Machine-learning estimates for materials that may not exist.

Calculations on Nb6Si (space group R-3m) with ML-DFT-r2SCAN yield an intrinsic resistivity at 300 K of 66 μΩ-cm.
With ML-DFT-PBEsol, we obtain for YLi2Si2 (space group I4/mmm) an intrinsic resistivity at 300 K of 17.3 μΩ-cm.
Calculations on PtS (space group Fm-3m) with ML-PBEsol+SOC yield an intrinsic resistivity at 300 K of 16.4 μΩ-cm.
With ML-DFT-r2SCAN, we obtain for PbLu5O8 (space group R-3m) an intrinsic resistivity at 300 K of 61 μΩ-cm.
With ML-PBEsol+SOC, we obtain for HfSn (space group Fm-3m) an intrinsic resistivity at 300 K of 33.4 μΩ-cm.
With ML-DFT-r2SCAN, we obtain for Cu2In3 (space group P-3m1) an intrinsic resistivity at 300 K of 8.6 μΩ-cm.
Calculations on Mo2N (space group Pnnm) with ML-PBEsol+SOC yield an intrinsic resistivity at 300 K of 25.5 μΩ-cm.
Calculations on YSc5Ni4 (space group P4/mmm) with ML-DFT-r2SCAN yield an intrinsic resistivity at 300 K of 25.0 μΩ-cm.
With ML-DFT-r2SCAN, we obtain for Be2ZrN2 (space group R-3m) an intrinsic resistivity at 300 K of 23.1 μΩ-cm.
With ML-DFT-r2SCAN, we obtain for PaGe (space group Pnma) an intrinsic resistivity at 300 K of 87 μΩ-cm.
Calculations on Li6Ca6Zn3Cu2B (space group P3m1) with ML-DFT-r2SCAN yield an intrinsic resistivity at 300 K of 26.4 μΩ-cm.
Calculations on HgCa4 (space group R-3m) with ML-DFT-r2SCAN yield an intrinsic resistivity at 300 K of 21.1 μΩ-cm.
Calculations on LuCdGa5 (space group P4/mmm) with ML-DFT-r2SCAN yield an intrinsic resistivity at 300 K of 18.6 μΩ-cm.
Calculations on La3W2N6 (space group I4/mmm) with ML-DFT-r2SCAN yield an intrinsic resistivity at 300 K of 49 μΩ-cm.
With ML-DFT-r2SCAN, we obtain for Ca2Pd6N (space group Fm-3m) an intrinsic resistivity at 300 K of 31.4 μΩ-cm.
Calculations on Sr2Ta4Zn16Sn2Ru5 (space group P31m) with ML-DFT-r2SCAN yield an intrinsic resistivity at 300 K of 81 μΩ-cm.
With ML-DFT-PBEsol, we obtain for Y4Te4S (space group I4/m) an intrinsic resistivity at 300 K of 50 μΩ-cm.
Calculations on Nd4Bi2CN (space group P63mc) with ML-DFT-r2SCAN yield an intrinsic resistivity at 300 K of 99 μΩ-cm.
Calculations on cubic Laves phase YbIr2 with ML-PBEsol+SOC yield an intrinsic resistivity at 300 K of 91 μΩ-cm.
Calculations on SnCo4V3 (space group Pmmm) with ML-DFT-PBEsol yield an intrinsic resistivity at 300 K of 90 μΩ-cm.
With ML-DFT-r2SCAN, we obtain for AlHf4C5 (space group I4/mmm) an intrinsic resistivity at 300 K of 16.7 μΩ-cm.
Calculations on Sc4MnFe3Co2B2 (space group Amm2) with ML-DFT-r2SCAN yield an intrinsic resistivity at 300 K of 67 μΩ-cm.
Calculations on Cu2MnRh (space group P-6m2) with ML-DFT-PBEsol yield an intrinsic resistivity at 300 K of 15.9 μΩ-cm.
With ML-DFT-r2SCAN, we obtain for Ti2AlH (space group R-3m) an intrinsic resistivity at 300 K of 29.5 μΩ-cm.